Machine-learning estimates, not calculations

Compound & Symmetry & Case & Functional & Result \\
\hline
β-Si3N4 & - & Te substituting N and migrating via a N vacancy in charge state +2 & ML-estimated r2SCAN & migration enthalpy 5.01 eV \\
rutile stannic oxide & P4_2/mnm & interstitial vanadium diffusion, q=+1 & surrogate r2SCAN & migration barrier 0.89 eV \\